ML estimates for real and hypothetical materials

Al-Fe compound AlFe3 (space group R-3m) / ML-PBEsol with spin–orbit coupling / electrical resistivity at 300 K 21.4 μΩ-cm
Ti17HfC5N4 (space group C2) / ML-r2SCAN / electrical resistivity at 300 K 62 μΩ-cm